{"compound": "(0001)-oriented Bi2S3 surface", "space_group": "P-3m1, no. 164", "method": "ML-r²SCAN+D4", "surface energy [J/m2]": 0.1}
{"compound": "Sr4Au2Bi5", "space_group": "P63/mmc", "system": "(10-12) surface", "method": "ML-r²SCAN+rVV10", "surface energy [J/m2]": 0.6}
{"compound": "(0 1 0)-oriented As5Sn6 surface", "space_group": "C2/m, no. 12", "method": "ML-r2SCAN", "surface energy [J/m2]": 0.4}
{"compound": "(1 0 0)-oriented Al3Co10Cu2La3Mg2 surface", "space_group": "P1, no. 1", "method": "ML-r2SCAN", "surface energy [J/m2]": 1.4}
{"compound": "(1 1 0)-oriented Si8H21C16Cl3O3 surface", "space_group": "P212121, no. 19", "method": "ML-r²SCAN+rVV10", "surface energy [J/m2]": 0.3}
{"compound": "(01-12)-oriented AmSe2Tl surface", "space_group": "R-3m, no. 166", "method": "ML-r2SCAN", "surface energy [J/m2]": 0.3}
{"compound": "(1 0 -1)-oriented N5Ti6 surface", "space_group": "C2/m, no. 12", "method": "ML-r2SCAN", "surface energy [J/m2]": 1.7}
{"compound": "(1 1 0)-oriented BHf3O16SbSi3 surface", "space_group": "P-4m2, no. 115", "method": "ML-r²SCAN+rVV10", "surface energy [J/m2]": 1.6}
{"compound": "(1 0 1)-oriented O6SnTi2 surface", "space_group": "I41/amd, no. 141", "method": "ML-r²SCAN+rVV10", "surface energy [J/m2]": 1.0}
{"compound": "(1 3 1)-oriented Ir2V surface", "space_group": "Cccm, no. 66", "method": "ML-r2SCAN", "surface energy [J/m2]": 2.7}
{"compound": "(10-12)-oriented La4O13PbSi3 surface", "space_group": "P-6, no. 174", "method": "ML-r2SCAN", "surface energy [J/m2]": 1.1}
{"compound": "(11-20)-oriented ordered Hg0.5Cd0.5S surface", "space_group": "R3m, no. 160", "method": "ML-r²SCAN+rVV10", "surface energy [J/m2]": 0.4}